Machine-learning estimates, not calculations

Calculations on the Bi (0001)–delafossite-type PtCoO2 (11−20) interface with surrogate r2SCAN+rVV10 (remark: this method has passed no lab check, and failed one on pairs that react) yield an interfacial work of separation of 1.2 J/m².
Calculations on WC-type MoP (10-11) on a tetragonal BaAl2Te4 (100) substrate with surrogate r2SCAN+rVV10 (remark: this method failed a lab check: work of separation) yield an interfacial work of separation of 1.4 J/m².
Calculations on orthorhombic Hf3AlN (010) on a cubic HoTl (111) substrate with surrogate r2SCAN+rVV10 yield an interfacial work of separation of 3 J/m².
Calculations on cubic SrHg (110) on a trigonal CaMg2As2 (0001) substrate with surrogate r2SCAN+rVV10 (remark: this method failed a lab check: work of separation) yield an interfacial work of separation of 0.93 J/m².
With surrogate r2SCAN+rVV10, we obtain for P-4m2 HgCdTe2(100) [zincblende (110)] on P-3m1 Er2O2Se(01-11) an interfacial work of separation of 0.34 J/m².
With surrogate r2SCAN+rVV10, we obtain for hexagonal Mg (0001) on a rhombohedral Ge4As2Te7 (0001) substrate (remark: this method failed a lab check: work of separation) an interfacial work of separation of 0.65 J/m².
With surrogate r2SCAN+rVV10, we obtain for B2 ErMg (111) on a hcp Tl (0001) substrate an interfacial work of separation of 1.92 J/m².
With surrogate r2SCAN+rVV10, we obtain for P-AuBr (001) on a rhombohedral AlF3 (10-11) substrate an interfacial work of separation of 0.19 J/m².
With surrogate r2SCAN+rVV10, we obtain for tetragonal Zr2Si (001) on a tetragonal WSi2 (001) substrate an interfacial work of separation of 4.39 J/m².
Calculations on hexagonal Zr5Al3C (10-10) on a face-centered cubic Ag (111) substrate with surrogate r2SCAN+rVV10 yield an interfacial work of separation of 2.51 J/m².
With surrogate r2SCAN+rVV10, we obtain for cubic GaSb (100) on a monoclinic NdSe2 (100) substrate an interfacial work of separation of 0.78 J/m².
Calculations on I4/mmm ZrH2(101) on P-6m2 MoP(10-11) with surrogate r2SCAN+rVV10 yield an interfacial work of separation of 3.06 J/m².
Calculations on Li(110) on LiGaO2(010) (β-NaFeO2 structure) with surrogate r2SCAN+rVV10 (remark: this method failed a lab check: a work of adhesion's change between two substrates) yield an interfacial work of separation of 2.02 J/m².
With surrogate r2SCAN+rVV10, we obtain for monoclinic Ni3Sn4 (20-1) on a hexagonal LiPd (10-11) substrate an interfacial work of separation of 2.23 J/m².
With surrogate r2SCAN+rVV10, we obtain for Pm-3m NdB6(111) on I-42d AgAlSe2(103) (remark: this method failed a lab check: work of separation) an interfacial work of separation of 0.88 J/m².
With surrogate r2SCAN+rVV10, we obtain for Pm-3m BaNbO3(100) on R-3m CuRhO2(10-14) (remark: this method failed a lab check: work of separation) an interfacial work of separation of 2.74 J/m².
Calculations on tetragonal MnAl (001) on a cubic TmMg (100) substrate with surrogate r2SCAN+rVV10 yield an interfacial work of separation of 2.8 J/m².
Calculations on CsCl-type SmRh (100) on a tetragonal AgAlSe2 (103) substrate with surrogate r2SCAN+rVV10 (remark: this method failed a lab check: work of separation) yield an interfacial work of separation of 2.31 J/m².
With surrogate r2SCAN+rVV10, we obtain for La(001) on GaPO4(01−12) (berlinite structure) (remark: this method failed a lab check: a work of adhesion's change between two substrates) an interfacial work of separation of 2.24 J/m².
Calculations on Fm-3m VH2(111) on P6/mmm YCo5(10-10) with surrogate r2SCAN+rVV10 yield an interfacial work of separation of 2.95 J/m².
Calculations on Pt(001) on Ta2O5(111) (B-type pentoxide structure) with surrogate r2SCAN+rVV10 (remark: this method failed a lab check: a work of adhesion's change between two substrates) yield an interfacial work of separation of 1.03 J/m².
With surrogate r2SCAN+rVV10, we obtain for hexagonal Sr (10-10) on an orthorhombic AlO2H (100) substrate (remark: this method failed a lab check: work of separation) an interfacial work of separation of 0.59 J/m².
Calculations on rock-salt NdN (100) on a rock-salt MgO (100) substrate with surrogate r2SCAN+rVV10 yield an interfacial work of separation of 0.65 J/m².
Calculations on cubic NbN (100) on a zircon-type TbPO4 (110) substrate with surrogate r2SCAN+rVV10 (remark: this method failed a lab check: work of separation) yield an interfacial work of separation of 1.17 J/m².